# Approximate values from a learned model for real and hypothetical materials (not first-principles results)

* TaON(100) on an InP(111)A substrate, lattice match 3: ML-r²SCAN+rVV10 interfacial dipole 0.48 eV
* YPd3(111) on a Si(111) substrate: ML-r²SCAN+rVV10 interfacial dipole -0.76 eV
* RuSb2(110) on an InP(110) substrate: ML-r²SCAN+rVV10 interfacial dipole -0.28 eV
* Mo3Ge(100) on a ZnCN2(110) substrate: ML-r²SCAN+rVV10 interfacial dipole -0.92 eV
* Im-3m Nb(110) on F-43m SiGe(110): ML-r²SCAN+rVV10 interfacial dipole -0.14 eV
* CsH(100) on a CdZnTe2(001) [zincblende (100)] substrate: ML-r²SCAN+rVV10 interfacial dipole -2.50 eV
* Fm-3m TiC(100) on R-3m NaN3(01-12): ML-r²SCAN+rVV10 interfacial dipole 1.12 eV
* LaYO3(110) on a BaSe3(001) substrate: ML-r²SCAN+rVV10 interfacial dipole -1.99 eV
* RbDyS2(0001) on an AlInAs2(100) [zincblende (110)] substrate: ML-r²SCAN+rVV10 interfacial dipole -2.35 eV
* SiC(110) [F-43m] on a Ba2OTe(001) substrate: ML-r²SCAN+rVV10 interfacial dipole 2.00 eV
* P42/mnm TiO2(110) on Cmce BaB2Se6(001): ML-r²SCAN+rVV10 interfacial dipole 0.02 eV
* HfSi2(021) on a CeO2(110) substrate: ML-r²SCAN+rVV10 interfacial dipole 1.63 eV